Estimates for ideal, clean interfaces

Ba3P4 (110)/ZnRh2O4 (100) by estimated r2SCAN+rVV10 → work of separation 2.37 J/m²
Cmce Ga(111) on Cmc21 K2Se3(100) by estimated r2SCAN+rVV10 (remark: this method failed a lab check: work of separation) → work of separation 0.94 J/m²